Estimates, from a fitted model

compound | ML-estimated fundamental band gap [eV]
LiAlZn2O4 = 4.79
Pb0.76Sr0.24Se = 0.79
Cd4S2Br3 = 2.67
Sr2Al4Si2SnS14 = 3.32
La(AlO2)3 = 6.49
LiIn0.5Ga0.5Te2 (I-42d, No. 122) = 1.85
Sr1.88Ba0.12MgP2 = 1.84
AsPb2ClO7 = 4.28
RbBSe2 = 2.75
H2Mg0.9O2Zn0.1 = 6.14
CaTa3.75V0.25O11 = 4.22
Lu0.13Yb0.87VO4 (I4_1/amd, No. 141) = 3.75
InSb0.33As0.67 = 0.15
RbCdNO3F = 4.36
Cs2Sn0.97Au0.03I5.89 = 1.22
Tl4CdBr6 = 3.14